Approximate values from a learned model (not simulated directly)

Hf5Th5W2 (P6322) / ML-r2SCAN / hydrostatic bulk modulus: 91 GPa
tetragonal FeTiZr4 (P4/mmm) / ML-r2SCAN / hydrostatic bulk modulus: 96 GPa
Hf3Sc2Os4W3 (Imm2) / ML-r2SCAN / hydrostatic bulk modulus: 221 GPa
orthorhombic La4O3Se (Cmmm) / ML-r²SCAN+rVV10 / hydrostatic bulk modulus: 101 GPa
hexagonal SrTeZn (P-6m2) / ML-r2SCAN / hydrostatic bulk modulus: 40 GPa
tetragonal Co2La5Sn (I4/mcm) / ML-r2SCAN / hydrostatic bulk modulus: 42 GPa
Y4RuIn3 (P4/mmm) / ML-r2SCAN / hydrostatic bulk modulus: 70 GPa
orthorhombic GaNaO4Sn (Pnma) / ML-r2SCAN / hydrostatic bulk modulus: 139 GPa
K2Cd6AgAu3 (Fm-3m) / ML-r2SCAN / hydrostatic bulk modulus: 43 GPa
triclinic La2Y13 (P-1) / ML-r2SCAN / hydrostatic bulk modulus: 35 GPa
triclinic CrO8P2V (P1) / ML-r²SCAN+U / hydrostatic bulk modulus: 161 GPa
monoclinic CuH12N4O4S14 (P21/c) / ML-r²SCAN+rVV10 / hydrostatic bulk modulus: 15 GPa